Approximate values from a learned model:

When the 1L-BiOI/Ag(100) interface is calculated with ML-r2SCAN+rVV10, the unrelaxed W_sep is 0.50 J m-2.